SrCuSi3 (I4mm) was studied in ML-DFT-r2SCAN, where its imaginary part of the interband dielectric function at 0.5 eV equals 32.9.

Within ML-DFT-r2SCAN, Au₂GeBi (R3̄m, no. 166) is found to have an imaginary part of the interband dielectric function at 0.5 eV of 84.

Sc₂Rh₆SiB (Fm3̄m, no. 225) was studied in ML-DFT-r2SCAN, where its imaginary part of the interband dielectric function at 0.5 eV equals 22.9.

YMn₃Co₂ (Cmmm, no. 65) was studied in ML-DFT-r2SCAN, where its imaginary part of the interband dielectric function at 0.5 eV equals 49.